These calculated values have been blurred a little, so none is exact

* zinc-blende BN, C-on-N substitution next to a vacancy on the N sublattice: approximate DFT-HSE06 (remark: C_N–v_N can rearrange into a lower defect) (0/1+) charge transition level above the VBM 1.48 eV
* C (space group Fd-3m, No. 227), diffusion of C-site Sb via C vacancies, diamond-cubic, q=-1: approximate DFT-r2SCAN (remark: r2SCAN's barrier changed by -0.91 eV from the smaller supercell to the larger, so it may not be converged in the cell's size) barrier to long-range migration in three dimensions 9.95 eV
* monoclinic HfO2 (space group P2_1/c, No. 14), Nb-on-Hf substitution next to a N interstitial defect: approximate DFT-HSE06 (remark: Nb_Hf–N_i can rearrange into a lower defect; N_i can rearrange into a lower defect) binding energy of the complex for Nb_{Hf}^{•} + N_{i}^{••} ⇌ (Nb_{Hf}-N_{i})^{•••} (energy released on pairing) -0.2 eV
* HfZrO4 (space group Pc), Sr on Hf's site next to Y on Zr's site, an ordered alloy: approximate DFT-HSE06 binding energy of the complex for Fermi level at the conduction band minimum (energy released on pairing) -0.34 eV
* 4H-SiC (space group P6_3mc, No. 186), Sc-on-Si substitution next to a vacancy on the C sublattice: approximate DFT-HSE06 binding energy of the complex for neutral pair from neutral constituents (energy released on pairing) 4.25 eV
* InGaZnO4 (space group P2/m, No. 10), Sn-on-Ga substitution next to a Zn-on-Ga antisite, an ordered alloy: approximate DFT-HSE06 binding energy of the complex for neutral pair from neutral constituents (energy released on pairing) 3.4 eV
* wurtzite AlN, O-on-N substitution next to a Si-on-Al substitution: approximate DFT-HSE06 binding energy of the complex for O_{N}′ + Si_{Al}^{•} + e⁻ ⇌ (O_{N}-Si_{Al})′ (energy released on pairing) 1.77 eV
* α-quartz SiO2 (space group P3_221, No. 154), Hf-on-Si substitution next to a K interstitial defect: approximate DFT-HSE06 binding energy of the complex for Hf_{Si}^{×} + K_{i}^{•} ⇌ (Hf_{Si}-K_{i})^{•} (energy released on pairing) 0.58 eV